Approximate values from a learned model.

Compound & Symmetry & Functional & Shear modulus [GPa] \\
\hline
CaFeTaO5 & C2/c & ML-r2SCAN+U & 44.3 \\
indium gallium arsenide In$_{2}$GaAs$_{3}$ & No. 36 & ML-r2SCAN+rVV10 & 32.5 \\